ML-DFT-r2SCAN predicts that the (010) orthorhombic Li3NbO3 surface (space group Pmn21) has an E_vac − E_VBM of 2.06 eV.